# Surrogate-model predictions for real and hypothetical materials

We ran ML-DFT-r2SCAN on monoclinic La11SiSn6Pd3Ru2 in #12 and found that its C13 is 42 GPa.

We ran ML-DFT-r2SCAN on hexagonal Ca2Cu3InGa4 in #174 and found that its C13 is 58 GPa.

When trigonal Ni5Sn in #156 is calculated with ML-DFT-r2SCAN, the C13 is 114 GPa.

We ran ML-r²SCAN+U on tetragonal KMnBr3 in #127 and found that its C13 is 18 GPa.

We ran ML-DFT-r2SCAN on monoclinic MgSc5 in #8 and found that its C13 is 26 GPa.

When tetragonal Mg4Sn5 in #139 is calculated with ML-DFT-r2SCAN, the C13 is 42 GPa.

We ran ML-DFT-r2SCAN on rhombohedral ScNbRh6 in #148 and found that its C13 is 172 GPa.

We ran ML-DFT-r2SCAN on hexagonal Mg2Ga4Be in #191 and found that its C13 is 40 GPa.

We ran ML-DFT-r2SCAN on orthorhombic Ag2PtO3 in #70 and found that its C13 is 114 GPa.

When rhombohedral ordered GeTe0.75S0.25 in #160 is calculated with ML-r²SCAN+rVV10, the C13 is 22 GPa.

When tetragonal BaFeAsF in #129 is calculated with ML-DFT-r2SCAN, the C13 is 42 GPa.

When tetragonal BaCo2Se3 in #75 is calculated with ML-r²SCAN+rVV10 and PBEsol+U, the C13 is 30 GPa.